Properties predicted by machine learning for materials that may not exist (not calculations).

ML-r2SCAN gives CuBTe2S (space group P-42m, no. 111) a band center of the strongest IR absorption of 628 cm-1.
ML-r²SCAN and HSE06 gives lanthanum rhodium oxide (La6RhO12) (space group R-3, no. 148) a band center of the strongest IR absorption of 303 cm-1.
ML-r²SCAN+U and HSE06 predicts that potassium vanadium fluoride (K3VF6) (space group C2/m, no. 12) has a band center of the strongest IR absorption of 483 cm-1.
ML-r²SCAN and HSE06 predicts that cesium barium hafnium oxide (Cs2BaHf2O6) (space group I4/mmm, no. 139) has a band center of the strongest IR absorption of 242 cm-1.
ML-r2SCAN predicts that Na2HgGe2O6 (space group P1, no. 1) has a band center of the strongest IR absorption of 708 cm-1.
ML-r²SCAN+rVV10 and r²SCAN predicts that Ba3Ca3Ga3BiP6 (space group C2/c) has a band center of the strongest IR absorption of 276 cm-1.
ML-r2SCAN predicts that AlMg2VN4 (space group Pmn21) has a band center of the strongest IR absorption of 710 cm-1.
ML-r2SCAN gives Ra5Tm8Zn4O21 (space group I4/m) a band center of the strongest IR absorption of 257 cm-1.
ML-r2SCAN predicts that calcium lanthanum zirconium oxide (CaLa2ZrO6) (space group P21/c, no. 14) has a band center of the strongest IR absorption of 295 cm-1.
ML-r²SCAN+U predicts that Ce12Zr5C8O50 (space group Pm, no. 6) has a band center of the strongest IR absorption of 1346 cm-1.
ML-r²SCAN+U and HSE06 predicts that zinc strontium tantalum oxide (Zn2SrTa2O8) (space group C2/c, no. 15) has a band center of the strongest IR absorption of 568 cm-1.
ML-r²SCAN+rVV10 and r²SCAN gives calcium silver bismuth selenide (CaAgBiSe3) (space group P21/m, no. 11) a band center of the strongest IR absorption of 101 cm-1.